Estimates, from a fitted model

# ML-estimated static dielectric constant
Au2F9MgNa is 4.94
Mn<sub>2</sub>Pr<sub>2</sub>SO<sub>9</sub> is 12.4
Ga<sub>1.98</sub>Ir<sub>0.02</sub>O<sub>3</sub> is 11.3
Ag<sub>6</sub>GeO<sub>5</sub> is 10.1
MgHfO<sub>3</sub> is 16.1
Ca<sub>2</sub>TiSi<sub>2</sub>O<sub>8</sub> is 20.0
Er<sub>4</sub>CuTeRu<sub>5</sub>O<sub>20</sub> is 18.0
CoRbCl<sub>4</sub> is 5.3
Yb<sub>5</sub>Na<sub>2</sub>B<sub>3</sub>O<sub>13</sub> is 13.0
EuTe4H5SN2O7 is 9.4
CaK<sub>2</sub>As<sub>4</sub>O<sub>12</sub> is 7.3
PbMgO<sub>2</sub> is 18.7
RbZr2P3O12 is 10.4
Cs<sub>2</sub>GeP<sub>2</sub> is 10.2
Nb<sub>2</sub>NdKO<sub>7</sub> is 52
Ba1.25Sr0.75InNbLa0.036O6.054 is 29.4
PIO<sub>2</sub> is 4.99
Cd<sub>0.92</sub>Fe<sub>0.08</sub>H<sub>2</sub>O<sub>2</sub> (P-3m1) is 11.6
Ba10Cu3Si8Se29 is 10.8
Zr<sub>3</sub>Hf<sub>9</sub>Si<sub>2</sub>O<sub>28</sub> is 19.1
Ta<sub>0.8</sub>V<sub>0.2</sub>F<sub>5</sub> is 5.7
AsGa<sub>0.21</sub>In<sub>0.79</sub> is 14.8
MoBiLiSO<sub>8</sub> is 19.0
Ge2F6 is 17.1
O<sub>6</sub>PdSr<sub>4</sub> is 13.0
Sr<sub>5</sub>Ta<sub>1.53</sub>Nb<sub>2.47</sub>O<sub>15</sub> (P-3m1) is 38.3
Ge<sub>3</sub>Bi<sub>7</sub>BrO<sub>16</sub> is 38.8
Bi<sub>0.23</sub>Y<sub>0.77</sub>VO<sub>4</sub> (I4<sub>1</sub>/amd) is 16.0
La<sub>0.61</sub>Dy<sub>1.39</sub>O<sub>3</sub> is 17.5
Mn<sub>6</sub>NaAs<sub>7</sub>O<sub>24</sub> is 9.5
HoGeNbO<sub>6</sub> is 18.7
KEuPb2O6 is 20.3